Estimates, from a fitted model

Columns: ML-estimated room-temperature thermal conductivity [W/mK]; ML-estimated volume per atom [Å³]; ML-estimated highest phonon frequency [cm⁻¹]; ML-estimated Debye θ [kelvins]
Mn3Ge2Te6: 1.60 27.6 270 160
EuBr2: 1.02 31.8 146 160
YbBi2Ru2: 7.1 21.7 235 170
Nd3GaSiO8: 1.96 13.55 911 430
Ba0.23Sr0.77SnO3: 3.17 13.31 758 520
Sr4GdB3O10: 1.53 13.62 1269 410
Tb2TeO6: 3.21 13.26 754 420
Na6In2GaAs5: 1.34 24.9 259 240
LiNb14P10: 13.4 15.67 458 440
Sn0.09Pb0.91S: 1.18 26.0 106 200
CuAl1.97Cr0.03O4: 9.0 9.43 788 700
Cd0.83Mn0.17Te: 1.72 32.9 187 150
Sr3BSb3: 1.42 32.3 658 200
P21/c Rb3Pd2F7: 1.43 18.66 512 220
Rb0.03Cs1.97CuBr4: 0.62 37.3 235 110
Ho3Ge3O10F: 2.53 12.59 912 450
Li2YbLuF8: 2.86 11.71 565 370
IrSnTe3: 1.80 27.4 196 170
BaLi6Er2S7: 1.47 19.57 437 350
KFe1.93Co0.07As2: 2.79 20.3 302 230
Dy3SbO7: 1.73 13.15 795 460
Te2Ga3: 2.13 26.6 225 210
Al6Si5O19: 9.6 11.00 1123 790
P-43m Cu3VS2.2Se1.8: 3.15 20.2 436 280
ZrNiS: 7.4 15.05 349 400
Sc0.86Yb1.14Si2O7: 4.60 12.11 1077 550
ZrSiAg8Se2S6: 0.216 21.2 476 170
YPdAs: 2.38 19.29 208 280
Rb2TlPdF5: 0.85 19.65 506 190
La3BrO4: 3.58 19.01 502 310
In2Se2.48Te0.52: 0.96 30.9 234 170
Fm-3m Mg2Ge0.54Si0.46: 3.96 21.5 280 520